# Properties predicted by machine learning for materials that may not exist

crystal  space group  method  plasmonic quality −ε1/ε2 at 633 nm
La2ScPt4Pd3  P-4m2  ML-r2SCAN  0.0